Estimates, from a fitted model

For each compound: ML-estimated band gap [eV]; ML-estimated volume per atom [Å³ per atom]
Y(SbS2)2 | 1.46, 24.2
Ba1.764H2.529Br0.06I0.94 | 3.06, 24.2
RbYb6SnAuS12 | 1.61, 23.4
NaGdO3 | 4.15, 13.65
Fe2As4Hg3O16 | 2.39, 13.17
Lu0.9Gd0.1WO4Cl | 4.01, 17.30
ZnSe0.46S0.54 | 3.04, 21.1
Cu1.47Ni0.53O | 2.04, 11.87